Estimates, from a fitted model

ML-estimated Debye temperature [K]:
LaFeSbO₀.₉₅F₀.₀₅: 282
EuTaBi₂O₇: 321
Ir₀.₉₁Se₁.₉S₀.₁: 249
Ni₀.₂₅Fe₀.₇₅Si₂: 619
Gd₂C₂O₇ (Fd3̄m): 440
Zr₂Ni₀.₅₅Fe₀.₄₅: 231
BaGa₀.₄₉Sc₀.₅₁Ge (P6/mmm): 259
SrCo₄As₁₂: 374
P2Zn3Pt (P1): 300
La3Ni4: 193
ZrCr₅Sn₃: 352
N₃TaTiV: 631
K7Mg3Pt2F21: 361
BaNi2As1.78P0.22: 244
MnAl₃Ru₂: 477
Pd(FeSn)6: 307
Y₀.₀₁Sc₀.₉₉: 346
Eu2GaNi2: 214
RhP₁.₃₇S₀.₆₃ (P4/nmm): 479
HoZrMo: 203
ErIrSn₂ (P4/nmm): 225
Au₀.₀₃₅Pt₀.₀₁₅PTe₃: 135
Sn4Ir2O: 236
Ca3Cr2Si3Se12: 241